Machine-learning estimates, not calculations

We ran estimated HSE06 on the nearest-neighbour pair of the V_Hf defect and Y on the Hf sublattice in HfO2 (Pca21) and found that its binding energy with pair and constituents neutral is 0.88 eV.
When Ag on the Si sublattice next to S at a site normally held by Si in silicon is calculated with ML-estimated HSE06, the energy released by the reaction Ag_Si(0) + S_Si(+1) → Ag_Si–S_Si(+1) is 1.94 eV.
When a complex of boron replacing a silicon atom and niobium on the carbon site in 4H-SiC is calculated with surrogate HSE06 (remark: shallow levels aren't counted), the position of the +2/+1 level above the VBM is 0.11 eV.
We ran ML-estimated r2SCAN on the +3 state of W(i) in θ-Al2O3 and found that its hopping barrier for long-range diffusion is 1.78 eV.
When vacancy-mediated Ni_Zr (V_Zr partner) [-2] in ZrO2 (P42/nmc) (tetragonal) is calculated with ML-r2SCAN, the long-range migration barrier is 2.81 eV.